Properties predicted by machine learning for materials that may not exist (not first-principles results):

Calculations on InGaAs (6.25% In)/AlAsP (50% P) (substrate: GaAs(001)) with ML-HSE06+SOC (remark: this method failed a lab check) yield an electron barrier from the first layer into the second of -0.1 eV.
Calculations on In0.4375Ga0.5625P/Al0.8125Ga0.1875As0.625P0.375 on GaAs(001) with ML-HSE06+SOC (remark: this method failed a lab check) yield a hole barrier from the first layer into the second of 0.1 eV.
Calculations on the Tl(0001)/CaF2(111) interface with ML-r²SCAN+rVV10 (remark: this method failed a lab check) yield a work of separation of 0.3 J/m².
With ML-r²SCAN+U, we obtain for Cr1 La1 O5 Sr2 (space group P4/nmm) an estimated band gap of 2.0 eV.
With ML-r²SCAN with HSE06's shift, we obtain for a-B21.1Si12.7Li6O60.2 (remark: a learned potential made the glass; this method failed a lab check) an estimated Tauc gap of 7.6 eV.
Calculations on the interface between ZrTe3 and AlP(110) with ML-r2SCAN yield an interface energy of 0.7 J/m².
With ML-HSE06, we obtain for Be2CdZn2Te5 (space group Pccm) an electronic permittivity of 7.1.
With ML-r2SCAN, we obtain for Ga12 Mg1 Mn2 Sc3 (space group Pm) a bulk modulus of 76 GPa.
With ML-r2SCAN, we obtain for LaYTm2O6 (space group Pnma) an electronic permittivity by r2SCAN of 4.2.
Calculations on Al6 Co2 Fe1 Sc8 (space group C2/m) with ML-r2SCAN yield a bulk modulus of 86 GPa.
With ML-r²SCAN+rVV10, we obtain for amorphous Zn44In31Ga16Hf9 oxide (remark: a learned potential made the glass) a density of 6.4 g/cm³.
With ML-r2SCAN, we obtain for Ca2 Na1 O1 Sb1 (space group P4/mmm) a hole mass of 0.23 m_e.
Calculations on Ag2Bi2Te3Se (space group Pnma) with ML-r²SCAN+rVV10 yield a formation energy of -0.2 eV per atom.
Calculations on the C4 Mg3 Y1(010) surface (space group Cmmm) with ML-r2SCAN yield a surface energy of 0.9 J/m².
Calculations on the TiTe2/ML α-In2Se3 (tetrahedral In down) junction with ML-r²SCAN+rVV10 yield a unrelaxed work of separation of 0.2 J/m².
With ML-r2SCAN, we obtain for the Ga3 Rh2 Sr2(001) surface (space group C2/m) a work function of 3.0 eV.
Calculations on Hf2Mn4Al3C3 (space group C2/c) with ML-r2SCAN yield a plasma frequency of 1.7 eV.
With ML-RPBE, we obtain for the Au7 Se4(001) surface (space group P21212) an adsorption energy of H by RPBE of 0.1 eV.
Calculations on InGaAs (37.5% In)/In0.25Al0.125Ga0.625P (substrate: In0.0625Ga0.9375As(001)) with ML-HSE06+SOC (remark: this method failed a lab check) yield a hole barrier from the first layer into the second of 0.5 eV.
With ML-r²SCAN+U and HSE06, we obtain for Rb3CoF6 (space group C2/m) an electronic permittivity of 2.1.
Calculations on a neutral missing copper atom in Am2 Cu6 Fe8 Ga1 O32 Pt6 (space group Im-3) (in the copper-rich limit) with ML-r²SCAN+U yield a formation energy of 1.3 eV.
With ML-r²SCAN+rVV10 with HSE06 band edges, we obtain for the Pb(111)/ML BiOBr junction (remark: this method failed a lab check) an electron barrier of -0.4 eV.
With ML-r²SCAN+rVV10, we obtain for Ag2 Bi2 Sr1 (space group P4/nmm) an estimated band gap of 0.0 eV.
With ML-r2SCAN, we obtain for V3Sb on diamond(110) an interface energy of 3.2 J/m².